Crystal; Method; Remark; Separation work [J/m2]
La₂GeI₂ homobilayer (parent space group 166); ML-r²SCAN+rVV10; this method failed a lab check; 0.20